# ML estimates for possibly hypothetical materials (not first-principles results)

ML-r²SCAN with HSE06's shift gives amorphous Ta45Ti42Si13 oxide (remark: a learned potential made the glass; this method failed a lab check) a predicted Tauc band gap of 4.32 eV.
ML-r²SCAN with HSE06's shift predicts that Ag13Sn10Sb20Te57 glass (remark: a learned potential made the glass; this method failed a lab check) has a predicted Tauc band gap of 0.51 eV.